These calculated values have been blurred a little, so none is exact

With approximate HSE06, we obtain for Be on the B site beside Be in place of one B atom in c-BN (remark: a level of Be_B–Be_B(0) may be missing) a E(0/-1) − E_VBM of 0.29 eV.

Calculations on the Ga_Mg-Ti_Mg complex in MgO (space group Fm-3m) with approximate HSE06 yield a ε(+1/-1) − E_V of 5.86 eV.

With approximate HSE06, we obtain for Re on W's site next to a vacancy of W in 2H-WSe2 (remark: at or just beyond a band edge in HSE06) a -2/-3 level relative to the VBM of 1.66 eV.

Calculations on the Lu_Hf-Ta_Hf pair in m-HfO2 with approximate HSE06 yield a 0/-1 thermodynamic level (from VBM) of 4.73 eV.

Calculations on a vacancy of C next to a vacancy of Si in 3C-SiC (space group F-43m) with approximate HSE06 yield a thermodynamic +1/0 level above the valence band of 1.24 eV.

With approximate HSE06, we obtain for Ga replacing an Al atom paired with a V_Al vacancy in α-Al2O3 (space group R-3c) (remark: Ga_Al–v_Al(+1) can rearrange into a lower defect; Ga_Al–v_Al can rearrange into a lower defect) a ε(+1/0) above the valence band maximum of 0.94 eV.

Calculations on the nearest-neighbour configuration of La at a site normally held by Hf and a vacancy left by a missing O atom in HfSiO4 (space group I41/amd) with approximate HSE06 yield a -1/-2 level relative to the VBM of 6.4 eV.

Calculations on Sr at a La site in rhombohedral perovskite LaAlO3 with approximate HSE06 yield a position of the 0/-1 level above the VBM of 0.17 eV.

With approximate HSE06, we obtain for C on the N sublattice paired with the P_N substitutional defect at nearest-neighbour distance in wurtzite GaN a position of the 0/-1 level above the VBM of 1.16 eV.

Calculations on the first-neighbour pair formed by the N-on-O substitution and an interstitial F atom in InGaZnO4 (space group P2/m) (an ordered alloy) with approximate HSE06 (remark: N_O–F_i(+1) can rearrange into a lower defect; the host may rearrange around N_O–F_i(+1); N_O–F_i(0) can rearrange into a lower defect; the host may rearrange around N_O–F_i(0); N_O–F_i can rearrange into a lower defect) yield a transition level above valence band (+1/0) of 2.12 eV.

With approximate HSE06, we obtain for Zn on Al's site next to a vacancy of Al in wurtzite AlN (remark: Zn_Al–v_Al(+1) can rearrange into a lower defect; Zn_Al–v_Al can rearrange into a lower defect) a +1/0 ionization level above the VBM of 0.28 eV.

With approximate HSE06, we obtain for the Sc-on-Hf substitution next to the Si-on-Hf substitution in HfZrO4 (space group Pc) (an ordered alloy) (remark: some electrons of Sc_Hf–Si_Hf(-2) may be the host's own; some electrons of Sc_Hf–Si_Hf(-3) may be the host's own) a -2/-3 charge-state transition energy above the VBM of 4.89 eV.